Learned estimates of DFT results for possibly hypothetical materials:

Compound & Symmetry & Functional & States at the Fermi level [per eV per atom] \\
\hline
Ba2Cu3Ga5 & P-4m2 & ML-r2SCAN meta-GGA & 0.44 \\
Pd8Au3 & C2/m & ML-r2SCAN meta-GGA & 1.1 \\
Sr3Y3Mg3Ag4Pt & Cm & ML-r2SCAN meta-GGA & 0.7 \\
LaAu9In2 & R-3m & ML-r2SCAN meta-GGA & 0.42 \\
ScMn4Co8Ga3 & P4/m & ML-r2SCAN meta-GGA & 0.53 \\
ZrPt3Zn2 & P-3m1 & ML-r2SCAN meta-GGA & 0.40 \\
ordered Ta1.5Nb0.5InN & P3m1 & ML-r2SCAN meta-GGA & 0.44 \\
Y3In & P6_3/mmc & ML-r2SCAN meta-GGA & 0.8 \\
SrIr6Si4 & P-6m2 & ML-r2SCAN meta-GGA & 0.27 \\
MgW4Ti & C2 & ML-r2SCAN meta-GGA & 0.63 \\
Sr2Ge2N & P4/mbm & ML-r2SCAN+rVV10 & 0.19 \\
RhCu & C2/m & ML-r2SCAN meta-GGA & 0.9 \\
Ba3Mn4Al4 & I-43m & ML-r2SCAN meta-GGA & 0.56 \\
Au4ZnAl & C2/c & ML-r2SCAN meta-GGA & 0.26 \\
rock-salt ThSe & - & ML-r2SCAN+rVV10 & 0.71 \\
Mg3SiNi & Pnma & ML-r2SCAN meta-GGA & 0.35 \\